Learned estimates of DFT results (not first-principles results):

With ML-r²SCAN+rVV10, we obtain for AgSeO3F in C2/m, #12 an estimated gap slope with log volume of 1.89 eV.